Estimates for ideal, clean interfaces

* Cu(001) on Ta-ended Ta2N(0001) (ε-Fe2N structure): ML-estimated r2SCAN+rVV10 (remark: this method has passed no lab check, and failed one on pairs that react) work of separation 4.45 J/m2
* face-centered cubic Pt (111)/M-NdNbO4 (010): ML-estimated r2SCAN+rVV10 (remark: this method failed a lab check: work of separation) work of separation 1.03 J/m2
* I4/m Zr5Te4(110) on Pm-3m PbTiO3(110): ML-estimated r2SCAN+rVV10 (remark: this method failed a lab check: work of separation) work of separation 1.07 J/m2
* Pnma TiSi(001) on C2/m TaTe2(20-1): ML-estimated r2SCAN+rVV10 work of separation 1.29 J/m2
* Cr (110)/Mo-ended Mo2B (001): ML-estimated r2SCAN+rVV10 (remark: this method has passed no lab check, and failed one on pairs that react) work of separation 4.99 J/m2
* monoclinic Ni3Sn4 (001)/orthorhombic Ag3Sn (100): ML-estimated r2SCAN+rVV10 work of separation 1.64 J/m2
* Sr(001) on NiSi2(111) (fluorite structure): ML-estimated r2SCAN+rVV10 (remark: this method has passed no lab check, and failed one on pairs that react) work of separation 1.85 J/m2
* face-centered cubic Pb (100)/pyrochlore Bi2Ir2O7 (100): ML-estimated r2SCAN+rVV10 work of separation 1.11 J/m2